Values estimated by a neural network for materials that may not exist

| Compound | Space group | Case | Functional | Remark | Result |
|---|---|---|---|---|---|
| CsGd4AuO8 | #65 | - | ML-r2SCAN shifted to the HSE06 gap | - | c-axis refractive index at 589 nm 2.1 |
| Mn3Be9Ge4N2O2 | #115 | - | ML-r²SCAN | - | K/μ 1.4 |
| Co4Al3 | #139 | - | ML-r²SCAN | - | C13 131 GPa |
| Zr2CrFe3 | #6 | - | ML-r²SCAN | - | ρ_0λ along the best axis 19 ×10⁻¹⁶ Ω m² |
| Hf6Ti4AlIn6Rh4 | #63 | - | ML-r²SCAN | - | largest principal plasma frequency 2.9 eV |
| FeZr2O5 | #65 | - | ML-r2SCAN + SOC | - | conduction-band spin-splitting constant α 0.000 eV Å |
| Sm3TlY | #221 | - | ML-r²SCAN | - | reflectance (λ = 633 nm) 60 % |
| Mg3ScPd4 | #139 | - | ML-r²SCAN | - | −ε_1/ε_2 at 633 nm 0.8 |
| ScIn3O3 | #147 | - | ML-r²SCAN | - | net magnetic moment μ 0.00 Bohr magnetons per atom |
| In0.5Ga0.5As0.75P0.25/AlSb heterojunction, (001) orientation, at the in-plane lattice constant of InP | - | - | ML-HSE06 + SOC | - | predicted band gap E_g of AlSb 1.1 eV |
| TaP(001) on top of tetragonal BaTiO3(100) | - | - | ML-r2SCAN+rVV10 | - | interfacial dipole 0.2 eV |
| Pt2GaSi | #122 | - | ML-r²SCAN | - | imaginary dielectric function ε_2 (interband only) at 3 eV 17 |
| MnTaB4 | Immm | - | ML-r²SCAN | probably metallic, and in good metals electrons carry most of the heat | minimum lattice thermal conductivity κ_min 2.2 W m-1 K-1 |
| Sb(0001) on top of B-terminated CuAl2-structured Ta2B(001) | - | - | ML-r2SCAN+rVV10 | this method failed a lab check | W_adh (upper limit 2 × metal surface energy) 0.6 J m⁻² |
| rhenium diboride (ReB2) | #141 | - | ML-r²SCAN | - | DOS at the Fermi level 0.25 per eV per atom |
| Cs4Sr5Ca3Yb2Zn3Sb10 | #14 | - | ML-r2SCAN+rVV10 and r2SCAN | - | m_pol (holes) 9 m_e |
| DyBi2O4Cl | #123 | 300 K | ML-r²SCAN | - | percent of heat-carrying phonon scattering due to four-phonon processes 10 |
| CuBiF5 | #15 | - | ML-r2SCAN+rVV10 | - | K/μ 3.1 |
| Hf7In7BiB8 | P-3m1 | - | ML-r²SCAN | - | average interband contribution to Im(ε) in the 800–2500 nm range 41 |
| Y2Zr2ZnAg4P | Immm | - | ML-r²SCAN | - | shear-wave speed c_s 2.2 km/s |
| ordered At2Br0.25Cl0.75 | #5 | - | ML-r2SCAN+rVV10 | - | energy distance from the lowest conduction band to the next 0.2 eV |
| Al5As3S3 | #25 | - | ML-r²SCAN | - | energy distance from the lowest conduction band to the next 0.4 eV |
| ReRhB2 | P21/m | - | ML-r²SCAN | - | ρ_calc 13 g/cm^3 |
| C14H14CuCl4O6 | #2 | - | ML-r2SCAN+rVV10 | - | Young's modulus (Y) 18 GPa |